Surrogate-model predictions

With ML-HSE06, we obtain for the (Lu_Si + C_i) complex in 4H-SiC [P63mc] (remark: shallow levels aren't counted) a (+/3+) level relative to the valence band maximum of 0.19 eV.